# Values estimated by a neural network for possibly hypothetical materials (not simulated directly)

At the ML-DFT-r2SCAN level, a (010) slab of UZr₂N [Cmc2₁, no. 36] shows a work function of 3.2 eV.
According to ML-DFT-PBEsol, the (100) surface of CaErFe3Cu2Ge4 [P1] has a work function of 4.0 eV.